{"formula": "interface between a-Ca0.6La0.4O1.5 and 4H-SiC", "xc": "ML-r2SCAN with hybrid band edges", "remark": "a learned potential made the glass; this method failed a lab check", "conduction band offset (Ca0.6La0.4O1.5 minus 4H-SiC) [eV]": -0.19}
{"formula": "interface between a-Ti0.9Ge0.1O2 and monolayer WSe2", "xc": "ML-r2SCAN with hybrid band edges", "remark": "a learned potential made the glass; this method failed a lab check", "conduction band offset (Ti0.9Ge0.1O2 minus WSe2) [eV]": -0.28}
{"formula": "interface between a-Mg2Ta2O7 and GaN", "xc": "ML-r2SCAN with hybrid band edges", "remark": "a learned potential made the glass; this method failed a lab check", "conduction band offset (Mg2Ta2O7 minus GaN) [eV]": 1.67}
{"formula": "interface between a-NbInO4 and GaN", "xc": "ML-r2SCAN with hybrid band edges", "remark": "a learned potential made the glass; this method failed a lab check", "conduction band offset (NbInO4 minus GaN) [eV]": 0.30}
{"formula": "interface between a-Sm0.8Si0.2O1.6 and monolayer MoS2", "xc": "ML-r2SCAN with hybrid band edges", "remark": "a learned potential made the glass; this method failed a lab check; 4f levels left out", "conduction band offset (Sm0.8Si0.2O1.6 minus MoS2) [eV]": 3.42}
{"formula": "interface between a-Hf0.8Nd0.2O1.9 and Si3Ge", "xc": "ML-r2SCAN with hybrid band edges", "remark": "a learned potential made the glass; this method failed a lab check; 4f levels left out", "conduction band offset (Hf0.8Nd0.2O1.9 minus Si3Ge) [eV]": 1.93}
{"formula": "interface between a-P0.7Si0.3O2.35 and GaN", "xc": "ML-r2SCAN with hybrid band edges", "remark": "a learned potential made the glass; this method failed a lab check", "conduction band offset (P0.7Si0.3O2.35 minus GaN) [eV]": 4.69}
{"formula": "amorphous BGaO3 on monolayer MoS2", "xc": "ML-r2SCAN with hybrid band edges", "remark": "a learned potential made the glass; this method failed a lab check", "conduction band offset (BGaO3 minus MoS2) [eV]": 1.34}
{"formula": "interface between a-Ta0.7Si0.3Se2.35 and Ga2AsSb", "xc": "ML-r2SCAN with hybrid band edges", "remark": "a learned potential made the glass; this method failed a lab check", "conduction band offset (Ta0.7Si0.3Se2.35 minus Ga2AsSb) [eV]": 1.43}
{"formula": "interface between a-Sm0.7Mg0.3N1.5 and GaN", "xc": "ML-r2SCAN with hybrid band edges", "remark": "a learned potential made the glass; this method failed a lab check; 4f levels left out", "conduction band offset (Sm0.7Mg0.3N1.5 minus GaN) [eV]": 0.04}
{"formula": "interface between a-La0.5Si0.5O1.5N0.17 and SiGe3", "xc": "ML-r2SCAN with hybrid band edges", "remark": "a learned potential made the glass; this method failed a lab check", "conduction band offset (La0.5Si0.5O1.5N0.17 minus SiGe3) [eV]": 2.92}
{"formula": "interface between a-Ta0.7Ho0.3O2.2 and GaN", "xc": "ML-r2SCAN with hybrid band edges", "remark": "a learned potential made the glass; this method failed a lab check; 4f levels left out", "conduction band offset (Ta0.7Ho0.3O2.2 minus GaN) [eV]": 1.50}
{"formula": "interface between a-Hf0.9Sc0.1O1.95 and InP", "xc": "ML-r2SCAN with hybrid band edges", "remark": "a learned potential made the glass; this method failed a lab check", "conduction band offset (Hf0.9Sc0.1O1.95 minus InP) [eV]": 2.65}
{"formula": "interface between a-Y0.7Al0.3O1.5 and Si", "xc": "ML-r2SCAN with hybrid band edges", "remark": "a learned potential made the glass; this method failed a lab check", "conduction band offset (Y0.7Al0.3O1.5 minus Si) [eV]": 1.81}
{"formula": "amorphous Ti0.6Si0.4O2 on GaN", "xc": "ML-r2SCAN with hybrid band edges", "remark": "a learned potential made the glass; this method failed a lab check", "conduction band offset (Ti0.6Si0.4O2 minus GaN) [eV]": 1.42}
{"formula": "interface between a-Al0.6Ho0.4O1.5 and InGaAs2", "xc": "ML-r2SCAN with hybrid band edges", "remark": "a learned potential made the glass; this method failed a lab check; 4f levels left out", "conduction band offset (Al0.6Ho0.4O1.5 minus InGaAs2) [eV]": 2.95}
{"formula": "interface between a-Sc0.6Zr0.4O1.7 and SiGe", "xc": "ML-r2SCAN with hybrid band edges, after melting in r2SCAN", "remark": "this method failed a lab check", "conduction band offset (Sc0.6Zr0.4O1.7 minus SiGe) [eV]": 1.82}
{"formula": "interface between a-Mg0.6Nb0.4O1.6 and GaN", "xc": "ML-r2SCAN with hybrid band edges", "remark": "a learned potential made the glass; this method failed a lab check", "conduction band offset (Mg0.6Nb0.4O1.6 minus GaN) [eV]": 1.16}
{"formula": "amorphous Ho2Zn2O5 on InGaP2", "xc": "ML-r2SCAN with hybrid band edges", "remark": "a learned potential made the glass; this method failed a lab check; 4f levels left out", "conduction band offset (Ho2Zn2O5 minus InGaP2) [eV]": 0.63}
{"formula": "interface between a-Si0.6Nb0.4O2.2 and Si", "xc": "ML-r2SCAN with hybrid band edges", "remark": "a learned potential made the glass; this method failed a lab check", "conduction band offset (Si0.6Nb0.4O2.2 minus Si) [eV]": 0.86}
{"formula": "amorphous Y0.7Rh0.3O1.09N0.27 on monolayer WS2", "xc": "ML-r2SCAN with hybrid band edges", "remark": "a learned potential made the glass; this method failed a lab check", "conduction band offset (Y0.7Rh0.3O1.09N0.27 minus WS2) [eV]": 1.95}
{"formula": "amorphous Zr0.9Mg0.1O1.9 on InAs", "xc": "ML-r2SCAN with hybrid band edges", "remark": "a learned potential made the glass; this method failed a lab check", "conduction band offset (Zr0.9Mg0.1O1.9 minus InAs) [eV]": 2.95}
{"formula": "interface between a-Mg0.6Zr0.4O1.4 and GaN", "xc": "ML-r2SCAN with hybrid band edges", "remark": "a learned potential made the glass; this method failed a lab check", "conduction band offset (Mg0.6Zr0.4O1.4 minus GaN) [eV]": 1.49}
{"formula": "amorphous BPO4 on SiGe", "xc": "ML-r2SCAN with hybrid band edges", "remark": "a learned potential made the glass; this method failed a lab check", "conduction band offset (BPO4 minus SiGe) [eV]": 4.20}